Neural-network predictions for possibly hypothetical materials (not calculations)

With ML-r2SCAN shifted to the HSE06 gap, we obtain for rhombohedral AuIn2SbSr6 (R3) a limiting efficiency of a 0.5-micrometre-thick solar cell based on the direct absorption spectrum of 14.3 %.